Properties predicted by machine learning for possibly hypothetical materials

When Ga2V2O7 [C2/c] is calculated with ML-r²SCAN+U, the hole eff. mass is 4.0 m_0.
We ran ML-r²SCAN and r²SCAN+rVV10 on IrAsS3 [P-31m] and found that its static relative permittivity is 21.4.
When K$_{2}$BaCeSe$_{4}$ [P2/m] is calculated with ML-HSE06, the estimated band gap E$_{g}$ is 1.70 eV.
When HfRh$_{3}$/SiGe(110) is calculated with ML-r2SCAN, the specific interfacial energy is -0.58 J m⁻².
When the junction between Ga$_{0.1875}$In$_{0.8125}$As and Al$_{0.125}$Ga$_{0.875}$As$_{0.375}$Sb$_{0.625}$, strained to InP (001) is calculated with ML-HSE06+SOC (remark: this method failed a lab check), the valence-band offset (In$_{0.8125}$Ga$_{0.1875}$As minus Al$_{0.125}$Ga$_{0.875}$As$_{0.375}$Sb$_{0.625}$) is -0.37 eV.
When amorphous S81Si12Zr7 oxide is calculated with ML-r2SCAN (remark: a learned potential made the glass), the ε$_{s}$ is 6.23.
We ran ML-PBEsol on Co$_{3}$GeO$_{2}$ [P6$_{3}$/mmc] and found that its electron-phonon resistivity at 300 K is 45.4 μΩ-cm.
We ran ML-r²SCANh on CsLaPdO$_{3}$ [C2/m] (remark: without LO-TO splitting) and found that its highest optical phonon frequency at Γ is 631 cm^-1.
When a dilute Co solute in body-centered tetragonal In is calculated with ML-r2SCAN, the E$_{sol}$ relative to the pure solute element is 1.48 eV.
When S vacancy in CsTlSiS3 [P-1] is calculated with ML-HSE06 (remark: further charges may be stable), the (1+/0) charge transition level above the VBM is 1.18 eV.
We ran ML-r2SCAN on a-ZrO$_{2}$ covered by crystalline AgAu, with 7 interfacial O atoms per nm² (remark: a learned potential made the glass; this method failed a lab check) and found that its gate electrode EWF is 6.22 eV.
We ran ML-r²SCAN+rVV10 with HSE06 band edges on Pt(001) on top of LiTaO$_{3}$(10$\bar{1}$0) and found that its electron barrier height is 2.17 eV.
When monolayer arsenene on Co(0001) is calculated with ML-r²SCAN+rVV10, the work of separation without relaxation is 1.54 J m⁻².
When Br in Ni at 750 K is calculated with ML-r2SCAN, the grain boundary segregation free energy is -1.24 eV.
When YGa$_{2}$/Si(100), with N segregation is calculated with ML-r²SCAN with HSE06 band edges (remark: this method failed a lab check), the electron barrier height is 0.24 eV.
When Mn$_{27}$Co$_{6}$GeC$_{3}$ [P$\bar{6}$m2] is calculated with ML-r2SCAN, the estimated band gap E$_{g}$ is 0.00 eV.
We ran ML-r2SCAN on non-crystalline strontium hafnium oxide (Hf/(Sr+Hf) = 0.34) (remark: a learned potential made the glass) and found that its ε$_{s}$ is 14.4.
We ran ML-BEEF-vdW, on RPBE's structures on YGeP(10$\bar{1}$2) surface [P6$_{3}$/mmc] and found that its H adsorption energy (BEEF-vdW) is -0.25 eV.
When amorphous Ti55Zr26Ta19 oxide is calculated with ML-r²SCAN+rVV10 (remark: a learned potential made the glass), the formation energy E$_{f}$ is -3.34 eV atom⁻¹.
We ran ML-r2SCAN on Co and Pd on each other's sites in Ca$_{3}$Co$_{15}$Sb$_{2}$Pd$_{17}$ [Pm$\bar{3}$] (charge: 0) and found that its energy required to interchange two atoms on nearby lattice sites is 0.10 eV.
When Ni$_{2}$GeO$_{4}$(010) surface [Pbam] (from the bulk band edges) is calculated with ML-r²SCAN+U, the ionization potential is 6.45 eV.
We ran ML-r²SCAN+rVV10 with HSE06 band edges on pyroxene-type BiGaO$_{3}$(010) on a cubic GaAs(111)B substrate, lattice match 2 and found that its valence-band offset (BiGaO$_{3}$ minus GaAs) is -2.33 eV.
When Sr$_{2}$AgSb [Amm2] is calculated with ML-HSE06, the estimated band gap E$_{g}$ is 0.03 eV.
We ran ML-r2SCAN on Ba$_{2}$CoUO$_{6}$ [Fm$\bar{3}$m] (temperature: 300) and found that its isotopically pure average lattice thermal conductivity at 300 K (r2SCAN, BTE) is 4.4 W/(m·K).
When Rh(001) on top of OsB$_{2}$(210) is calculated with ML-r²SCAN+rVV10 (remark: this method failed a lab check), the work of separation is 4.38 J m⁻².
We ran ML-r2SCAN on the (11-20) surface of Ti3Pd2AuBN2 [P3m1] and found that its surface energy per unit area is 1.90 J m⁻².
We ran ML-HSE06+SOC on In0.3125Ga0.6875As/AlAs0.5625Sb0.4375 on GaAs(001) (remark: this method failed a lab check) and found that its conduction-band offset (AlAs$_{0.5625}$Sb$_{0.4375}$ minus In$_{0.3125}$Ga$_{0.6875}$As) is 0.34 eV.
We ran ML-HSE06+SOC on GaAs0.3125P0.6875/ZnSe on InP(110) (remark: this method failed a lab check) and found that its valence-band offset (GaAs$_{0.3125}$P$_{0.6875}$ minus ZnSe) is 0.74 eV.
We ran ML-r²SCAN+rVV10 on non-crystalline zirconium titanium tantalum oxide (Ti/(Zr+Ti+Ta) = 0.28, Ta/(Zr+Ti+Ta) = 0.12) (remark: a learned potential made the glass) and found that its formation energy E$_{f}$ is -3.49 eV atom⁻¹.
When Nd$_{5}$La$_{2}$Bi(102) surface [I4/mcm] is calculated with ML-r2SCAN, the E$_{vac}$ − E$_{F}$ is 2.97 eV.
When BaRhSi$_{3}$ [I4mm] is calculated with ML-r2SCAN, the estimated band gap E$_{g}$ is 0.00 eV.
We ran ML-r²SCAN+rVV10 on the Zr(0001)/MoSe$_{2}$ monolayer contact and found that its work of separation without relaxation is 2.21 J m⁻².